Surrogate-model predictions

ML-hybrid DFT (HSE06) gives the Mg–Mn complex (Mg<sub>C</sub>–Mn<sub>i</sub>) in carbon (C) in Fd-3m a binding energy (positive if they attract) (between neutral defects) of 6.69 eV. estimated hybrid DFT (HSE06) gives the Lu–Sr complex (Lu<sub>Hf</sub>–Sr<sub>Si</sub>) in hafnon (hafnium silicate) (remark: shallow levels aren't counted) a transition level above valence band (+1/0) of 0.92 eV. ML-estimated hybrid DFT (HSE06) gives Sc migration by the interstitial mechanism in ZnS in F-43m (zinc-blende, charge +1) a migration barrier of 1.11 eV. estimated DFT (r2SCAN) gives interstitial Cd (Cd<sub>i</sub>) diffusion in zinc-blende aluminum arsenide (net charge 0) a migration barrier of 0.88 eV.